ML-r²SCAN gives Au1 Ca2 Ga2 Mg1 (Imma, No. 74) a percentage of solar radiation absorbed by an opaque slab of 40.3 %.
ML-r²SCAN+rVV10 predicts that Ca2 La4 N2 Sb3 (I4/mmm, No. 139) has a 700–1350 nm absorption cross section per volume of a sphere in water in the small-particle limit of 2.84 μm²/μm³.
ML-r²SCAN+rVV10 with HSE06 band edges gives the orthorhombic YScO3(100)/tetragonal SnO2(100) heterointerface, fit 3 a CBO (film relative to the substrate) of 3.62 eV.
ML-r²SCAN predicts that La1 N1 Pt1 Si1 (P4/nmm, No. 129) has an estimated E_gap with SO coupling of 0.00 eV.